Surrogate-model predictions for possibly hypothetical materials (not simulated directly).

## Mg in Fm-3m, dilute Cu solute
ML-r2SCAN results
heat of solution with respect to the pure elemental solute: 0.32 eV

## amorphous As75Al17Ti8 oxynitride with 29% N
ML-HSE06 results
remark: a learned potential made the glass
estimated electronic band gap taking tail states into account: 3.11 eV

## BaCa5Zr6(BO3)12 in C2
ML-DD-r²SCANH with spin-orbit coupling results
estimated energy band gap: 7.84 eV

## La8Co2Ge in Cm
ML-r2SCAN results
ωp: 1.62 eV